Q: What does ML-DFT-HSE06 give for Na2PbF6 (R-3, rhombohedral)?
A: The net spin moment is 0.000 μB per atom.

Task: estimate the ML-DFT-r2SCAN result for BaCoAgB4Ir (P-6m2, hexagonal).
Answer: transverse sound velocity 2.72 km s⁻¹